Compound  Space group  Case  Theory  Remark  Result
Mo₅Y₃NaN₇  P3̄m1, No. 164  -  ML-r2SCAN  -  predicted VBM–CBM gap 0.00 eV
RbH2Br3O9  P1  H vacancy  ML-HSE06  further charges may be stable  acceptor ionization energy (0/-) 1.62 eV
Sc₃P₃IrO₁₄  P3̄m1, No. 164  -  ML-r2SCAN  -  r2SCAN-BTE orientationally averaged lattice thermal conductivity at 300 K in the isotopically pure limit 5.6 W/m·K
CuPS2  C2/c  (010) surface  ML-r²SCAN+rVV10  -  E_vac − E_VBM 5.41 eV
Sn₃TiO₈  Immm, No. 71  Al_Ti defect  ML-DD-RSH-CAM  further charges may be stable  acceptor ionization energy (0/-) 1.55 eV
Ti-terminated Ti₂AlC (0001) (211 MAX type) covered by Au (111)  -  -  ML-r²SCAN+rVV10  this method failed a lab check  interface separation energy 4.42 J m⁻²
SiO₂ (100) (rutile structure) covered by CuZn (110)  -  -  ML-r²SCAN+rVV10 with HSE06 band edges  -  electron injection barrier 2.44 eV
Au₂CaP₂  I4/mmm, No. 139  (103) facet  ML-PBEsol  -  surface formation energy 0.42 J m⁻²